These calculated values have been blurred a little, so none is exact

Q: What does approximate HSE06 give for the B_Si-S_C complex in 4H-SiC?
A: The binding energy (positive if they attract) (Fermi level at mid-gap) is 2.4 eV.